Estimates, from a fitted model

# ML-estimated Debye temperature [kelvin]; ML-estimated melting temperature T_m [kelvins]; ML-estimated energy of formation [eV/atom]; ML-estimated mean atomic volume [Å³]
Y$_3$Tl$_5$ | 160, 1300, -0.48, 25.8
Yb2ZnSe4 | 204, 1600, -1.61, 25.8
Ba0.31Ca0.69PPd3 | 227, 1500, -0.85, 17.34
FeAlNi$_2$ | 394, 1600, -0.34, 11.94
Ti$_{11}$Ge$_8$ | 448, 2000, -0.73, 16.08
Sc$_3$Ni$_4$Sn$_{13}$ | 265, 1100, -0.42, 20.9
BaCo$_4$Sn$_3$ | 285, 1300, -0.22, 19.03
Nb2P0.51As0.49C (P63/mmc) | 549, 2600, -0.80, 13.75
EuScCu (P$\bar{6}$2m) | 198, 960, -0.18, 25.3
Ti$_4$Pt$_2$O | 318, 2000, -1.42, 14.06
YbMoO$_4$F | 365, 1700, -2.96, 13.70
LaMo$_2$N$_2$Zr | 377, 2200, -1.06, 15.32
ScBNiN | 641, 1900, -1.19, 10.19
Co$_{0.0464}$Rh$_{0.36}$Se$_2$Ir$_{0.5336}$ | 241, 1400, -0.44, 18.82
Hf0.5124Ti0.3416Zr0.202Al0.944 | 380, 1800, -0.45, 18.27
ClNi$_2$As$_2$ | 268, 1000, -0.45, 17.11
CoNb$_2$Se$_4$ | 266, 1400, -0.86, 18.84
Na$_3$BeZn$_3$F$_{11}$ | 372, 950, -2.91, 11.86
CrBPd | 455, 1700, -0.26, 10.93
SrPd$_5$P$_3$ | 259, 1400, -0.74, 16.42
I$_5$Ta | 99.3, 660, -0.47, 38.6
BaMg2As2 | 318, 1800, -1.09, 26.9
ScFe$_2$Si | 543, 1700, -0.50, 13.18
NbBr$_3$O$_8$ | 238, 600, -0.61, 15.98
Nd0.85Fe4S0.96Sb11.04 | 297, 1200, -0.25, 22.0
Nb0.3W0.7B4.2 | 797, 2600, -0.30, 8.08
SrCu$_2$Sn$_2$ (I4/mmm) | 239, 1200, -0.35, 22.3
Ba$_3$Tb$_2$O$_5$Cl$_{1.92}$Br$_{0.08}$ | 285, 1900, -3.38, 20.4
YSiPd | 327, 1900, -1.05, 18.44
LaAl$_{0.14}$Ni$_{4.86}$ | 368, 1600, -0.27, 14.39
Sc$_6$FeS$_2$ | 363, 1700, -1.02, 19.20
EuBi$_2$Rh$_2$ | 154, 1400, -0.55, 22.8